Compound & Functional & Remark & Formation energy per atom [eV atom⁻¹] \\
\hline
melt-quenched amorphous Te-S-In (10 at.% S and 8 at.% In, balance Te) & ML-r2SCAN+rVV10 & a learned potential made the glass & 0.02 \\
melt-quenched amorphous La40Hf6.5O14.4N39 & ML-r2SCAN+rVV10 & a learned potential made the glass & -2.11 \\
melt-quenched amorphous Ti-N-Zn (17 at.% N and 15 at.% Zn, balance Ti) & ML-DFT-r2SCAN & a learned potential made the glass & -0.59 \\
amorphous La55P30N15 oxide & ML-r2SCAN+rVV10 & a learned potential made the glass & -3.23 \\
melt-quenched amorphous Se-Sb-Te (38 at.% Sb and 14 at.% Te, balance Se) & ML-r2SCAN+rVV10 & a learned potential made the glass & -0.15 \\
melt-quenched amorphous aluminum calcium silicon oxide (Al0.47Ca0.32Si0.21O1.445) & ML-r2SCAN+rVV10 & a learned potential made the glass & -3.24 \\
melt-quenched amorphous Se-Ge-In-Te (30 at.% Ge, 19 at.% In and 11 at.% Te, balance Se) & ML-r2SCAN+rVV10 & a learned potential made the glass & -0.24 \\
melt-quenched amorphous Sb-Te-Ge (21 at.% Te and 16 at.% Ge, balance Sb) & ML-r2SCAN+rVV10 & a learned potential made the glass & 0.11 \\
a-Ni-Zr (47 at.% Zr, balance Ni) & ML-DFT-r2SCAN & a learned potential made the glass & -0.32 \\
melt-quenched amorphous Si-N-H-Ga (23 at.% N, 20 at.% H and 5 at.% Ga, balance Si, mass density 2.202 g cm⁻³) & ML-r2SCAN+rVV10 & a learned potential made the glass & -0.29 \\
a-SnO$_2$–B$_2$O$_3$–GeO$_2$ (71.8 mol% SnO$_2$, 10.5 mol% B$_2$O$_3$, 17.7 mol% GeO$_2$) & ML-r2SCAN+rVV10 & a learned potential made the glass & -1.81 \\
melt-quenched amorphous titanium niobium tantalum oxide (Ti0.43Nb0.39Ta0.18O2.285) & ML-r2SCAN+rVV10 & a learned potential made the glass & -3.06 \\
a-Ta-Si-W (16 at.% Si and 13 at.% W, balance Ta) & ML-DFT-r2SCAN & a learned potential made the glass & -0.03 \\
melt-quenched amorphous magnesium zirconium boron oxide (Mg0.6Zr0.32B0.08O1.36) & ML-r2SCAN+rVV10 & a learned potential made the glass & -3.18 \\
amorphous Sn31Se69 & ML-r2SCAN+rVV10 & a learned potential made the glass & -0.25 \\
melt-quenched amorphous As-Si-In-Se (23 at.% Si, 19 at.% In and 8 at.% Se, balance As) & ML-r2SCAN+rVV10 & a learned potential made the glass & -0.17 \\
melt-quenched amorphous P-S-Ag (28 at.% S and 23 at.% Ag, balance P) & ML-r2SCAN+rVV10 & a learned potential made the glass & -0.02 \\
melt-quenched amorphous tin germanium tungsten aluminum oxide (Sn0.48Ge0.26W0.22Al0.04O2.2) & ML-r2SCAN+rVV10 & a learned potential made the glass & -1.86 \\
melt-quenched amorphous hafnium tantalum aluminum oxide (Hf0.5Ta0.26Al0.24O2.01) & ML-r2SCAN+rVV10 & a learned potential made the glass & -3.42 \\
amorphous Ag39Zn35P26 oxide & ML-r2SCAN+rVV10 & a learned potential made the glass & -1.69 \\
amorphous Ge52Co48 oxynitride with 20% N & ML-r2SCAN+rVV10 & a learned potential made the glass & -1.46 \\
melt-quenched amorphous (Si0.55Hf0.45)O2 & ML-r2SCAN+rVV10 & a learned potential made the glass & -3.26 \\
melt-quenched amorphous Si0.358B0.37N0.272:H (19 at.% H, mass density 2.310 g cm⁻³) & ML-r2SCAN+rVV10 & a learned potential made the glass & -0.28 \\
melt-quenched amorphous silicon magnesium zirconium oxide (Si0.72Mg0.2Zr0.08O1.8) & ML-r2SCAN+rVV10 & a learned potential made the glass & -3.01 \\
melt-quenched amorphous Al-C-H-O (34 at.% C, 22 at.% H and 8 at.% O, balance Al, mass density 2.075 g cm⁻³) & ML-r2SCAN+rVV10 & a learned potential made the glass & -0.59 \\
melt-quenched amorphous Ti-Sc-O (cation ratio Ti:Sc = 82:18) & ML-r2SCAN+rVV10 & a learned potential made the glass & -3.39 \\
amorphous Zn42As42W16 oxide & ML-r2SCAN+rVV10 & a learned potential made the glass & -1.76 \\
melt-quenched amorphous aluminum silicon zinc oxide (Al0.71Si0.18Zn0.11O1.535) & ML-r2SCAN+rVV10 & a learned potential made the glass & -3.01 \\
melt-quenched amorphous B-Nb-O (cation ratio B:Nb = 76:24) & ML-r2SCAN+rVV10 & a learned potential made the glass & -2.59 \\
melt-quenched amorphous Si25.4B12O50.1N12.5 & ML-r2SCAN+rVV10 & a learned potential made the glass & -2.40 \\
melt-quenched amorphous Te-Se-As-Ge (21 at.% Se, 10 at.% As and 10 at.% Ge, balance Te) & ML-r2SCAN+rVV10 & a learned potential made the glass & 0.04 \\
melt-quenched amorphous zinc tin gallium oxide (Zn0.49Sn0.38Ga0.13O1.445) & ML-r2SCAN+rVV10 & a learned potential made the glass & -1.71 \\